Surrogate-model predictions (not first-principles results).

When a nickel monoboride/H-terminated diamond (111) stack is calculated with ML-r²SCAN, the interfacial energy is 0.80 J m⁻².

When the (110) surface of Cs3Bi (Fm-3m) is calculated with ML-r2SCAN+rVV10, the ionization potential (IP) is 2.03 eV.

When a (111)-oriented surface of Sc4Co3Au (P4/mmm, tetragonal) is calculated with ML-r²SCAN, the work function φ is 3.59 eV.

We ran ML-HSE06+SOC on aluminum arsenide/HgZnS (Hg fraction 0.25), (110) orientation, at the in-plane lattice constant of InP (remark: this method failed a lab check) and found that its valence-band offset (AlAs minus Hg0.25Zn0.75S) is 0.60 eV.

We ran ML-r²SCAN on V3Mo5O19 (P4/nmm) and found that its G is 65 GPa.

We ran ML-HSE06 on MnAlReO7 (P-3) and found that its predicted energy gap is 3.59 eV.

When a (010)-oriented surface of RaTi2Os (Cmcm, orthorhombic) is calculated with ML-r²SCAN, the work function φ is 2.06 eV.

We ran ML-HSE06 on RhMnNbO6 (P42nm, tetragonal) and found that its predicted energy gap is 1.68 eV.

When silicon disulfide (100) with a gold(I) iodide (001) overlayer is calculated with ML-r2SCAN+rVV10 with HSE06 band edges, the valence-band offset (AuI minus SiS2) is 1.74 eV.

We ran ML-r2SCAN+rVV10 on tantalum (110)/Mg-terminated potassium magnesium fluoride (001) (remark: this method failed a lab check) and found that its work of separation is 0.62 J m⁻².

We ran ML-r²SCAN on Ti6ZnAl (Cm) and found that its G is 56 GPa.

When amorphous Si0.5La0.5Ox is calculated with ML-r2SCAN with HSE06's shift (remark: a learned potential made the glass; this method failed a lab check), the predicted Tauc-plot optical bandgap is 6.23 eV.

When a missing Mg atom in MgAlIn3Se6 (C2, monoclinic) is calculated with ML-DD-RSH-CAM (remark: further charges may be stable), the (0/−) acceptor level above the valence band is 0.62 eV.

When CaAuInAl (C2/m) is calculated with ML-r²SCAN, the predicted energy gap is 0.00 eV.

When a (110)-oriented surface of CrSeO4 (C2/c, monoclinic) (from the bulk band edges) is calculated with ML-HSE06, the ionization potential (IP) is 7.05 eV.

We ran ML-r2SCAN+rVV10 on La8Ir3Te4S (R-3m, rhombohedral) and found that its ωp is 2.25 eV.